Task: estimate the ML-r²SCAN result for NiPd₂ (#139).
Answer: resistivity ρ at 300 K 3.3 uOhm cm